1. Ag2P2S3O3 in P1, No. 1: ML-r²SCAN bulk elastic modulus 26.4 GPa
2. Hg15Cd16WF16Ru16 in P1, No. 1: ML-r²SCAN bulk elastic modulus 70 GPa
3. ScV2GaO8 in P1, No. 1: ML-r2SCAN+U bulk elastic modulus 138 GPa
4. RhTaRu2 in Fm-3m, No. 225: ML-r²SCAN bulk elastic modulus 293 GPa
5. Sm2PbO in P-1, No. 2: ML-PBEsol bulk elastic modulus 70 GPa
6. CoCu2Al7 in I4/mmm, No. 139: ML-r²SCAN bulk elastic modulus 113 GPa
7. NaCo7F16 in I422, No. 97: ML-r2SCAN+U bulk elastic modulus 99 GPa
8. Sc2Au3Al5 in Pmm2, No. 25: ML-r²SCAN bulk elastic modulus 114 GPa
9. BaSrMgSbAs in C2/c: ML-r2SCAN+rVV10 bulk elastic modulus 37.4 GPa
10. ordered Ca4As2.5P0.5 in I-4, No. 82: ML-r2SCAN+rVV10 bulk elastic modulus 49.9 GPa
11. AuZn4Ga in Imma, No. 74: ML-r²SCAN bulk elastic modulus 88 GPa
12. Mg4Si9O22 in Cccm: ML-r²SCAN bulk elastic modulus 102 GPa
13. Ca2NiB10 in Pbam, No. 55: ML-r²SCAN bulk elastic modulus 165 GPa
14. RbGa2P5O16 in Pc, No. 7: ML-r²SCAN bulk elastic modulus 56 GPa
15. CsLaRh4Si4 in P4/mmm, No. 123: ML-r²SCAN bulk elastic modulus 60 GPa
16. Ba6SnNb4O18 in R-3m: ML-r2SCAN+rVV10 bulk elastic modulus 132 GPa
17. Ba12SnSi3S20 in Pm, No. 6: ML-r2SCAN+rVV10 bulk elastic modulus 43.2 GPa
18. ZrGa2Ta6 in P-3m1, No. 164: ML-r²SCAN bulk elastic modulus 174 GPa
19. YPt2Au in P4/mmm, No. 123: ML-r²SCAN bulk elastic modulus 167 GPa
20. SrPbS3 in C2/m, No. 12: ML-r2SCAN+rVV10 bulk elastic modulus 47.2 GPa
21. Hf3Al6Zn4Ir23 in P2_1, No. 4: ML-r²SCAN bulk elastic modulus 267 GPa
22. LaIrAl2 in P63/mmc: ML-r²SCAN bulk elastic modulus 98 GPa
23. Sr7GdAlZrTi6O24 in R3m, No. 160: ML-r²SCAN bulk elastic modulus 168 GPa
24. CaWIr4 in Cmmm, No. 65: ML-r²SCAN bulk elastic modulus 237 GPa